Q: What does ML-DFT-r2SCAN give for RuIrNi15Ga21Cr7 in #160?
A: The plasma energy is 2.59 eV.

Task: estimate the ML-DFT-r2SCAN result for tetragonal AgCs2F4.
Answer: r2SCAN plasma frequency 1.78 eV

Task: estimate the ML-r2SCAN+rVV10 result for C12H16AuS8 in #156.
Answer: plasma energy 0.98 eV

Task: estimate the ML-DFT-r2SCAN result for V3SrGeSi3 in #25.
Answer: plasma energy 2.04 eV